Surrogate-model predictions

According to estimated hybrid DFT (HSE06), the tantalum-molybdenum pair (Ta$_{\mathrm{Hf}}$–Mo$_{\mathrm{Hf}}$) in monoclinic HfO$_{2}$ (space group No. 14) (remark: shallow levels aren't counted) has a transition level above valence band (+2/+1) of 3.03 eV.
At the ML-hybrid DFT (HSE06) level, the yttrium-gallium pair (Y$_{\mathrm{Ga}}$–Ga$_{\mathrm{O}}$) in β-Ga$_{2}$O$_{3}$ (space group No. 12) shows a binding energy (positive if they attract) (Ga_O(+5) + Y_Ga(0) → Ga_O–Y_Ga(+5)) of 0.51 eV.
According to ML-hybrid DFT (HSE06), the potassium-beryllium pair (K$_{\mathrm{i}}$–Be$_{\mathrm{Al}}$) in theta-Al$_{2}$O$_{3}$ has a binding energy (positive if they attract) (Be_Al(-1) + K_i(+1) → Be_Al–K_i(0)) of 1.09 eV.
At the surrogate DFT (r2SCAN) level, Hf$_{\mathrm{i}}$ diffusion in AlN (space group No. 186) (wurtzite, doubly positive) shows a migration barrier of 1.92 eV.
According to surrogate DFT (r2SCAN), P$_{\mathrm{i}}$ diffusion in CdTe (space group No. 216) (zinc-blende, singly negative) has a migration barrier of 0.77 eV.
According to ML-predicted hybrid DFT (HSE06), the germanium-carbon pair (Ge$_{\mathrm{B}}$–C$_{\mathrm{B}}$) in h-BN (space group No. 194) has a binding energy (positive if they attract) (C_B(+1) + Ge_B(+1) → C_B–Ge_B(+2)) of -0.84 eV.
According to estimated hybrid DFT (HSE06), In on Si's site next to Lu on C's site in 3C-SiC (space group F-43m) has a binding energy (positive if they attract) (between neutral defects) of 2.38 eV.
At the ML-estimated hybrid DFT (HSE06) level, Ge on Al's site next to I on As's site in zinc-blende AlAs (space group F-43m) shows a binding energy (positive if they attract) (Ge_Al(+1) + I_As(+2) → Ge_Al–I_As(+3)) of -0.98 eV.
According to ML-estimated hybrid DFT (HSE06), Sr on In's site next to interstitial F in bixbyite In2O3 (space group Ia-3) (remark: shallow levels aren't counted) has a transition level above valence band (0/-1) of 0.89 eV.
At the ML-predicted hybrid DFT (HSE06) level, the tellurium-sulfur pair (Te$_{\mathrm{N}}$–S$_{\mathrm{O}}$) in sinoite (Si$_{2}$N$_{2}$O) shows a binding energy (positive if they attract) (Fermi level at mid-gap) of 0.32 eV.
At the surrogate hybrid DFT (HSE06) level, the zirconium-tin pair (Zr$_{\mathrm{Ga}}$–Sn$_{\mathrm{Ga}}$) in hexagonal GaN shows a binding energy (positive if they attract) (Fermi level at mid-gap) of -0.45 eV.
At the surrogate DFT (r2SCAN) level, vacancy-mediated beryllium diffusion on the molybdenum sublattice in Mo (space group No. 229) (bcc) shows a migration barrier of 1.29 eV.